Machine-learning estimates, not calculations

1. P6/mmm YCu5(10-10) on Fm-3m Ca(100): ML-predicted r²SCAN+rVV10 work of separation per unit area 2 J/m2
2. Nb(110) on a N-terminated Ti3AlN(001) (antiperovskite structure) substrate: ML-predicted r²SCAN+rVV10 (remark: this method has passed no lab check, and failed one on pairs that react) interface separation energy 3.6 J/m2
3. monoclinic ScAl3N4(010) [wurtzite (11-20)]/rock-salt KH(110) junction: ML-predicted r²SCAN+rVV10 work of separation per unit area 1.1 J/m2
4. hexagonal Mn5Ge3(10-10)/tetragonal CdZnTe2(100) [zincblende (110)] junction: ML-predicted r²SCAN+rVV10 (remark: this method failed a lab check: work of separation) work of separation per unit area 0.9 J/m2
5. tetragonal Nb4N5(100)/orthorhombic Hf3AlN(010) junction: ML-predicted r²SCAN+rVV10 work of separation per unit area 4.3 J/m2
6. Chevrel-phase Mo3Te4(10-11)/WC-type MoP(10-10) junction: ML-predicted r²SCAN+rVV10 work of separation per unit area 0.8 J/m2
7. orthorhombic TiSi(001)/fcc Cu(100) junction: ML-predicted r²SCAN+rVV10 work of separation per unit area 2.9 J/m2
8. Co(0001) on a MoC(10−11) (tungsten carbide structure) substrate: ML-predicted r²SCAN+rVV10 (remark: this method has passed no lab check, and failed one on pairs that react) interface separation energy 4 J/m2
9. Ga(010) on an YB2(10−11) (aluminium diboride structure) substrate: ML-predicted r²SCAN+rVV10 (remark: this method has passed no lab check, and failed one on pairs that react) interface separation energy 2.4 J/m2
10. P63/mmc Pt2Si3(10-10) on Pmmn CuTe(001): ML-predicted r²SCAN+rVV10 work of separation per unit area 0.5 J/m2
11. P63/mmc PdTe(10-10) on P63/mmc Nb2GaC(0001): ML-predicted r²SCAN+rVV10 work of separation per unit area 3.3 J/m2
12. Fm-3m ZrC(100) on Pnma SnSe(100): ML-predicted r²SCAN+rVV10 (remark: this method failed a lab check: work of separation) work of separation per unit area 0.7 J/m2
13. tetragonal WB(001)/rhombohedral GeTe(11-20) junction: ML-predicted r²SCAN+rVV10 (remark: this method failed a lab check: work of separation) work of separation per unit area 1.5 J/m2
14. Ce(111) on a Si2N2O(110) (sinoite structure) substrate: ML-predicted r²SCAN+rVV10 (remark: this method failed its lab check) interface separation energy 2.6 J/m2
15. D0a TaNi3(100)/γ-Li3PO4(100) junction: ML-predicted r²SCAN+rVV10 (remark: this method failed a lab check: work of separation) work of separation per unit area 1.1 J/m2
16. rhombohedral Sb(0001)/WC-type ZrTe(11-20) junction: ML-predicted r²SCAN+rVV10 work of separation per unit area 0.9 J/m2
17. fcc Pd(111)/tetragonal Nb5Te4(110) junction: ML-predicted r²SCAN+rVV10 work of separation per unit area 2.5 J/m2
18. R-3m PtCoO2(0001) on Fmmm Rb2P3(111): ML-predicted r²SCAN+rVV10 (remark: this method failed a lab check: work of separation) work of separation per unit area 2.8 J/m2
19. cubic Ge(100)/trigonal Sm2O2Se(01-11) junction: ML-predicted r²SCAN+rVV10 work of separation per unit area 0.9 J/m2
20. fcc Rh(111)/CsCl-type NdHg(111) junction: ML-predicted r²SCAN+rVV10 work of separation per unit area 3.6 J/m2
21. tetragonal Hf5Te4(100)/cubic GaSb(110) junction: ML-predicted r²SCAN+rVV10 (remark: this method failed a lab check: work of separation) work of separation per unit area 0.5 J/m2
22. P6222 NbGe2(10-10) on P63/mmc Sr(10-11): ML-predicted r²SCAN+rVV10 work of separation per unit area 2.2 J/m2
23. Tl(0001) on C(0001) (graphite structure): ML-predicted r²SCAN+rVV10 (remark: this method failed its lab check) interface separation energy 0.4 J/m2
24. cubic Nb3Sn(100)/trigonal Ti3O(10-11) junction: ML-predicted r²SCAN+rVV10 work of separation per unit area 4 J/m2
25. Pm-3m CuAu3(111) on Im-3m Li(100): ML-predicted r²SCAN+rVV10 work of separation per unit area 2.5 J/m2
26. tetragonal Sn(101)/hexagonal Be(10-10) junction: ML-predicted r²SCAN+rVV10 work of separation per unit area 1.6 J/m2
27. Cmcm CaAg(010) on P21/m MoTe2(001): ML-predicted r²SCAN+rVV10 work of separation per unit area 1.1 J/m2
28. cubic SiGe(110)/cubic Na2S(111) junction: ML-predicted r²SCAN+rVV10 work of separation per unit area 0.3 J/m2
29. fluorite-type PtIn2(111)/CsCl-type NdHg(110) junction: ML-predicted r²SCAN+rVV10 work of separation per unit area 1.7 J/m2
30. trigonal TiS2(0001)/rhombohedral IrF3(0001) junction: ML-predicted r²SCAN+rVV10 work of separation per unit area 1.1 J/m2
31. CuAu(101) on a TiSi2(001) (C49 structure) substrate: ML-predicted r²SCAN+rVV10 (remark: this method has passed no lab check, and failed one on pairs that react) interface separation energy 2.6 J/m2
32. TaN(11-20) (P-6m2)/cubic MgS(100) junction: ML-predicted r²SCAN+rVV10 (remark: this method failed a lab check: work of separation) work of separation per unit area 1.4 J/m2